All results below come from a machine-learned surrogate that estimates what the named method would give; none is a calculation or measurement. Some random noise has been added.

With exchange and correlation described by ML-r2SCAN+rVV10, the film-substrate work of separation (including relaxation, with the impurity remaining on the surface where it is more stable) for a film of Pt(001) on C54-type TiSi₂(001) with 4.3 zirconium atoms per square nanometre at the interface (remark: this method has passed no lab check, and failed one on pairs that react) is 4.0 J m-2.
The ML-r2SCAN functional places the relaxed separation energy per unit area for the Ni(111)/AlN(10-10) stack with oxygen at an areal density of 4.1 nm^-2 between the layers (remark: not checked against measurements) at 1.6 J m-2.
Within the ML-r2SCAN approximation, the relaxed film-substrate work of separation for an overlayer of Sb(0001) on TaN-terminated ε-TaN-type TaN(11-21) with 10.0 atoms of oxygen per square nanometre at the buried interface (remark: not checked against measurements) takes the value 0.10 J m-2.
For reference, the ML-r2SCAN+rVV10 work of separation after relaxation for the Fe(110)/Al-terminated LiAlO₂(101) junction incorporating 8.4e14 atoms/cm² of chlorine (remark: this method failed a lab check: a work of adhesion's change between two substrates) is 0.6 J m-2.
With exchange and correlation described by ML-r2SCAN, the work of separation (relaxed separated slabs minus the joined interface, per unit area, with the impurity on its preferred side) for Sn(100)/TiSi(210) with 2.7 sulfur atoms per square nanometre between film and substrate (remark: not checked against measurements) is about 0.43 J m-2.
